Rough figures, taken from calculations and perturbed at random

[approximate HSE06] alpha-quartz SiO2, Ga incorporated on the Si sublattice next to S incorporated on the O sublattice (remark: Ga_Si–S_O(+3) has rearranged away from the named sites; Ga_Si–S_O(+3) may not be converged; S_O(+2) may not be converged; the host may rearrange around S_O(+2)): E_bind for p-type limit, EF = Ev (positive = bound) = 4.52 eV
[approximate HSE06] wurtzite BeO, Li incorporated on the Be sublattice next to a vacant O site: E_bind for Li_Be[−] + Va_O[+] ⇌ (Li_Be-Va_O)[0] (positive = bound) = 1.15 eV
[approximate HSE06] beta-Si3N4, B incorporated on the Si sublattice next to C incorporated on the Si sublattice: E_bind for B_Si[−] + C_Si[0] ⇌ (B_Si-C_Si)[−] (positive = bound) = -0.34 eV
[approximate HSE06] monoclinic HfO2 (No. 14), N incorporated on the O sublattice next to Sn incorporated on the Hf sublattice: E_bind for N_O[−] + Sn_Hf[0] ⇌ (N_O-Sn_Hf)[−] (positive = bound) = -0.1 eV
[approximate HSE06] InGaZnO4 (No. 10), Si incorporated on the Ga sublattice next to a vacant In site, an ordered alloy (remark: Si_Ga–v_In(0) can rearrange into a lower defect; Si_Ga–v_In can rearrange into a lower defect; the host may rearrange around v_In(0)): E_bind for neutral defects (positive = bound) = 1.71 eV
[approximate HSE06] Cu2O (Pn-3m), Cl on O's site next to Na on Cu's site: E_bind for Cl_O[+] + Na_Cu[0] ⇌ (Cl_O-Na_Cu)[+] (positive = bound) = 0.45 eV
[approximate HSE06] 4H-SiC (P63mc), S on C's site next to S on C's site: E_bind for S_C[+] + S_C[+] ⇌ (S_C-S_C)[2+] (positive = bound) = -0.2 eV
[approximate HSE06] monoclinic Ga2O3, vacant O site next to a vacant O site: E_bind for EF = Ev + Eg/2 (positive = bound) = -1.08 eV
[approximate HSE06] monoclinic ZrO2, Sc incorporated on the Zr sublattice next to a vacant O site: E_bind for Sc_Zr[−] + Va_O[2+] ⇌ (Sc_Zr-Va_O)[+] (positive = bound) = 1.23 eV
[approximate HSE06] cubic Y2O3 (No. 206), Zr incorporated on the Y sublattice next to a vacant Y site (remark: the host may rearrange around Zr_Y–v_Y(+1)): E_bind for Zr_Y[+] + Va_Y[0] ⇌ (Zr_Y-Va_Y)[+] (positive = bound) = 0.37 eV
[approximate HSE06] diamond-cubic Ge (Fd-3m), Sb on Ge's site next to Sn on Ge's site: E_bind for Sb_Ge[+] + Sn_Ge[0] ⇌ (Sb_Ge-Sn_Ge)[+] (positive = bound) = 0.19 eV
[approximate HSE06] wurtzite AlN (P63mc), O on N's site next to interstitial H: E_bind for EF = Ev + Eg/2 (positive = bound) = -0.13 eV